{"compound": "Zn₀.₇₅Mg₀.₂₅Se–ZnSe heterointerface on Si₀.₂₅Ge₀.₇₅(001)", "method": "ML-HSE06+SOC", "estimated band gap of the second layer [eV]": 2.30}
{"compound": "ZnS₀.₄₃₇₅Se₀.₅₆₂₅–In₀.₃₁₂₅Al₀.₁₂₅Ga₀.₅₆₂₅P heterointerface on ZnS₀.₆₈₇₅Se₀.₃₁₂₅(001)", "method": "ML-HSE06+SOC", "estimated band gap of the second layer [eV]": 2.04}
{"compound": "In₀.₆₂₅Al₀.₃₇₅P–Cd₀.₀₆₂₅Mg₀.₉₃₇₅S₀.₈₁₂₅Te₀.₁₈₇₅ heterointerface on Ge(110)", "method": "ML-HSE06+SOC", "estimated band gap of the second layer [eV]": 2.95}
{"compound": "Mg0.1875Zn0.8125O/Cd0.25Zn0.75O on GaN(10−10)", "method": "ML-HSE06+SOC", "estimated band gap of the second layer [eV]": 1.85}